Estimates, from a fitted model

Columns: ML-estimated modulus of compression [GPa]; ML-estimated linear thermal expansion coefficient [10⁻⁶/K]; ML-estimated thermal conductivity [W/(m K)]; ML-estimated volume per atom V₀ [Å³ per atom]
orthorhombic Fe-Pd compound Fe5Pd (Cmmm): 155, 11.4, 56, 12.71
Tl2Mo3O12 (thallium molybdenum oxide): 49.3, 15.5, 1.8, 15.05
In(BO2)3: 119, 9.5, 9, 9.68
NdNbPd2Se2O12: 60, 9.2, 2.8, 14.62
Ni-Sn compound Ni6Sn5: 131, 13.2, 29, 16.04
B2H: 44.9, 18.1, 24, 8.75
Fe-Ga compound Fe3Ga5: 124, 17.0, 5.3, 13.96
Eu2HfNi3Se3S4: 64, 12.9, 1.4, 20.0
MnRu2O4: 179, 6.6, 6.9, 11.23
GeOSe: 24.1, 9.8, 4.3, 21.7
S2Ni7As4: 136, 14.4, 11, 13.75
Eu0.3Sr0.7Pd3B0.48 (europium strontium palladium boride): 127, 12.8, 19, 16.89
Ti4Te2O: 79, 14.1, 1.9, 17.93
V1.31SbTe0.69: 64, 12.4, 3.6, 20.9
NaBaF3: 55, 27.8, 2.7, 15.58
Ag0.87In0.13: 95, 19.7, 170, 17.51
CsCrO2 (cesium chromium oxide): 64, 13.8, 2.7, 17.67
Te2Ir3: 121, 8.4, 15, 19.18
Cs0.8K0.2Cl (cesium potassium chloride): 17.8, 45.1, 0.69, 35.8
Tl2SrO12 (thallium strontium oxide): 37.5, 19.6, 1.2, 16.08
Co-Cu compound Co8Cu5: 157, 14.4, 90, 11.40
Cd-Pt-Ti compound Cd20Pt2Ti: 72, 21.6, 20, 20.6
HoTeBr: 24.7, 15.7, 1.7, 33.8
cubic lanthanum monoxide (LaO) (Fm-3m): 130, 11.1, 42, 17.12